According to ML-r2SCAN+rVV10, rhombohedral SrZn(CO3)2 in R-3 has a m_e* of 0.90 m_e.
According to ML-r2SCAN+rVV10, monoclinic Fe2(MoF4)F in Cm has a m_e* of 2.75 m_e.
According to ML-r2SCAN+rVV10, triclinic C24H26CuO4 in P-1 has a m_e* of 21.4 m_e.
According to ML-r2SCAN+rVV10, CsCa2Br5 in Cmcm has a m_e* of 0.52 m_e.
According to ML-r²SCAN, monoclinic RbPaGeO5 in C2/c has a m_e* of 36 m_e.
According to ML-r2SCAN+rVV10, RbCuGdCl6 in C2 has a m_e* of 17.9 m_e.
According to ML-r2SCAN+rVV10, tetragonal Ba7Zn2Cd2As4P8 in P-4 has a m_e* of 0.51 m_e.
At the ML-r2SCAN+rVV10 level, C2H4N4O in P21/c shows a m_e* of 6.5 m_e.
According to ML-r2SCAN+rVV10, monoclinic GaScTe3 in Cc has a m_e* of 0.64 m_e.
According to ML-r²SCAN, orthorhombic CO(SO4) in Pmn2_1 has a m_e* of 1.48 m_e.
At the ML-r²SCAN level, monoclinic LaSmZr4Sc2O14 in Pm shows a m_e* of 2.08 m_e.
According to ML-r2SCAN+rVV10, monoclinic Rb2ThSnTe4 in P2/m has a m_e* of 0.77 m_e.
According to ML-r²SCAN, monoclinic GeHf2S6 in C2/c has a m_e* of 0.87 m_e.
At the ML-r2SCAN+rVV10 level, monoclinic NaZnAsCl6 in C2 shows a m_e* of 1.80 m_e.
According to ML-r2SCAN+U, SrHg(SeO3)2 in P21/c has a m_e* of 1.63 m_e.
At the ML-r2SCAN+rVV10 level, monoclinic Cs2SiTeS2 in C2/m shows a m_e* of 1.28 m_e.
At the ML-r²SCAN level, rhombohedral Yb3GaO6 in R-3 shows a m_e* of 35 m_e.
At the ML-r2SCAN+U level, monoclinic BaZnCrF7 in P2_1/c shows a m_e* of 12.5 m_e.
At the ML-r2SCAN+rVV10 level, cubic K2SCl6 in Fm-3m shows a m_e* of 0.54 m_e.
At the ML-r²SCAN level, monoclinic Na3Au(P2O3)2·2H2O in P2_1/c shows a m_e* of 2.63 m_e.
At the ML-r2SCAN+rVV10 level, orthorhombic Rb3LaO3 in Imma shows a m_e* of 0.52 m_e.
At the ML-r²SCAN level, Mg3AsN in R-3c shows a m_e* of 0.33 m_e.
According to ML-r²SCAN, Cs2RbHg2F7 in I4/mmm has a m_e* of 0.54 m_e.
At the ML-HSE06 + spin-orbit coupling level, tetragonal AgBa2AlSe4 in I-42m shows a m_e* of 0.36 m_e.
According to ML-r2SCAN+U, tetragonal Ni3(P2O7)2 in P42_12 has a m_e* of 14.9 m_e.
At the ML-r²SCAN level, monoclinic SrZn2(AsO4)2 in P2_1/c shows a m_e* of 0.44 m_e.
At the ML-r2SCAN+rVV10 level, rhombohedral PdAs2S6 in R3 shows a m_e* of 1.18 m_e.
According to ML-r2SCAN+rVV10, Ba2LaAl2AgTe7 in P21/m has a m_e* of 0.55 m_e.
According to ML-r2SCAN+rVV10, triclinic Li6Cd2ZnSi3Se12 in P-1 has a m_e* of 0.36 m_e.
At the ML-r²SCAN level, tetragonal HfAs2Te6 in P4_2/m shows a m_e* of 0.43 m_e.
At the ML-r²SCAN level, orthorhombic K2AcIO6 in Immm shows a m_e* of 0.60 m_e.
According to ML-r2SCAN+rVV10, orthorhombic Cs15K4Rb8Bi9 in F222 has a m_e* of 0.187 m_e.